Estimates from a network trained on simulations for real and hypothetical materials

When monolayer InSe on ZrSiS is calculated with ML-r2SCAN+rVV10, the unrelaxed W_sep is 0.3 J/m². We ran ML-r2SCAN+rVV10 on 1L-Sb2Te3 contacted by NiAl (110) and found that its unrelaxed W_sep is 1.0 J/m². When 1L-α-In2Se3 (tetrahedral In down) contacted by NiTe2 is calculated with ML-r2SCAN+rVV10, the unrelaxed W_sep is 0.3 J/m². We ran ML-r2SCAN+rVV10 on monolayer ZrS3 on Cu(111) and found that its unrelaxed W_sep is 1.5 J/m². When 1L-PdS2 contacted by Cu (111) is calculated with ML-r2SCAN+rVV10, the unrelaxed W_sep is 1.3 J/m². When monolayer InSe on TaC(100) is calculated with ML-r2SCAN+rVV10, the unrelaxed W_sep is 0.6 J/m². We ran ML-r2SCAN+rVV10 on 1L-MoTe2 contacted by Au (100) and found that its unrelaxed W_sep is 0.9 J/m². When 1L-α-In2Se3 (tetrahedral In down) contacted by Nb (110) is calculated with ML-r2SCAN+rVV10, the unrelaxed W_sep is 5.5 J/m². When 1L-Bi2Te3 contacted by TaN (100) is calculated with ML-r2SCAN+rVV10, the unrelaxed W_sep is 1.5 J/m². We ran ML-r2SCAN+rVV10 on 1L-GaTe contacted by Pd (100) and found that its unrelaxed W_sep is 1.6 J/m². When 1L-MoSSe (Se side down) contacted by V (110) is calculated with ML-r2SCAN+rVV10, the unrelaxed W_sep is 1.8 J/m². We ran ML-r2SCAN+rVV10 on monolayer PdSe2 on Ga(010) and found that its unrelaxed W_sep is 2.4 J/m². We ran ML-r2SCAN+rVV10 on 1L-HfSe2 contacted by NbS2 and found that its unrelaxed W_sep is 0.3 J/m². We ran ML-r2SCAN+rVV10 on 1L-Bi2Te3 contacted by Cd (0001) and found that its unrelaxed W_sep is 0.5 J/m². When 1L-PtSe2 contacted by TiN (100) is calculated with ML-r2SCAN+rVV10, the unrelaxed W_sep is 1.0 J/m². We ran ML-r2SCAN+rVV10 on 1L-MoSi2N4 contacted by Sb (0001) and found that its unrelaxed W_sep is 0.2 J/m². We ran ML-r2SCAN+rVV10 on 1L-BiOBr contacted by Sb (01-12) and found that its unrelaxed W_sep is 0.3 J/m². We ran ML-r2SCAN+rVV10 on 1L-WSe2 contacted by HfN (100) and found that its unrelaxed W_sep is 1.1 J/m². When 1L-SnO contacted by TiSe2 is calculated with ML-r2SCAN+rVV10, the unrelaxed W_sep is 0.2 J/m². When 1L-PdS2 contacted by NbSe2 is calculated with ML-r2SCAN+rVV10, the unrelaxed W_sep is 0.3 J/m². We ran ML-r2SCAN+rVV10 on 1L-WSSe (Se side down) contacted by Sn (101) and found that its unrelaxed W_sep is 0.4 J/m². We ran ML-r2SCAN+rVV10 on 1L-MoSe2 contacted by Ni (100) and found that its unrelaxed W_sep is 1.4 J/m². We ran ML-r2SCAN+rVV10 on monolayer Bi2Te3 on Pb(100) and found that its unrelaxed W_sep is 0.4 J/m². When 1L-PbI2 contacted by Cu3Au (111) is calculated with ML-r2SCAN+rVV10, the unrelaxed W_sep is 0.4 J/m². We ran ML-r2SCAN+rVV10 on 1L-BiOBr contacted by MoSi2 (110) and found that its unrelaxed W_sep is 0.5 J/m². We ran ML-r2SCAN+rVV10 on 1L-Sb2Te3 contacted by NbC (100) and found that its unrelaxed W_sep is 0.7 J/m². We ran ML-r2SCAN+rVV10 on monolayer InSe on Ti(0001) and found that its unrelaxed W_sep is 5.1 J/m². When 1L-SnSe contacted by Re (10-10) is calculated with ML-r2SCAN+rVV10, the unrelaxed W_sep is 3.3 J/m². When 1L-WSi2N4 contacted by Td-WTe2 is calculated with ML-r2SCAN+rVV10, the unrelaxed W_sep is 0.3 J/m². When 1L-HfS2 contacted by WSi2 (110) is calculated with ML-r2SCAN+rVV10, the unrelaxed W_sep is 0.8 J/m². When monolayer SnO on NiTe2 is calculated with ML-r2SCAN+rVV10, the unrelaxed W_sep is 0.3 J/m². When 1L-WSi2N4 contacted by Ru (0001) is calculated with ML-r2SCAN+rVV10, the unrelaxed W_sep is 0.5 J/m².